ML estimates for real and hypothetical materials

When K4BaCaBi4 (Pm) is calculated with ML-r2SCAN+rVV10, the hole effective mass is 1.28 m0.

We ran ML-HSEsol on Cs2SnS3 (Cc) and found that its estimated band gap is 3.36 eV.

When the (110) surface of Zr3Rh (I-42m) is calculated with ML-DFT-r2SCAN, the γ_surf is 1.71 J/m^2.

When glassy Si0.71Ta0.23Al0.06O1.131N0.636 is calculated with ML-DFT-HSE06 (remark: a learned potential made the glass), the estimated E_gap (incl. tail states) is 3.36 eV.

We ran ML-DFT-r2SCAN on CuScHfSe4 (Imma) and found that its incompressibility is 71 GPa.

When the ZrO2–crystalline W3ZrN4 interface, with 7 O/nm² at the interface is calculated with ML-DFT-r2SCAN (remark: a learned potential made the glass), the unrelaxed interfacial separation energy per unit area is 4.04 J/m^2.

We ran ML-r2SCAN+rVV10 on a (11-1) slab of Ba3Sb2S7 (C2/c) and found that its ionization potential is 4.78 eV.

When the 4H-SiC/NbTaS5 interface is calculated with ML-r2SCAN with hybrid band edges (remark: a learned potential made the glass; this method failed a lab check), the conduction band offset (insulator relative to the semiconductor) is 0.34 eV.

We ran ML-HSE06 + SOC on GaN/InAs on Al0.5Ga0.5N(0001) (remark: this method failed a lab check) and found that its valence band offset (first layer relative to the second layer) is -1.25 eV.

When SrZr0.75Sn0.25O3/BaZrO3 on AgNbO3(001) is calculated with an ML model of a dielectric-dependent hybrid + SOC (remark: this method failed a lab check), the conduction band offset (second layer relative to the first layer) is -0.98 eV.

When the In0.5625Al0.125Ga0.3125As/AlP0.4375As0.5625 interface grown on GaAs(001) is calculated with ML-HSE06 + SOC (remark: this method failed a lab check), the conduction band offset (second layer relative to the first layer) is 0.22 eV.

When Ba(O2)Cl (P-4m2) is calculated with ML-DFT-PBEsol, the estimated band gap is 0.08 eV.